Compound  Space group  Case  Functional  Surface energy [J/m²]
SnGe3  P-4m2  (110) surface  ML-r2SCAN  0.93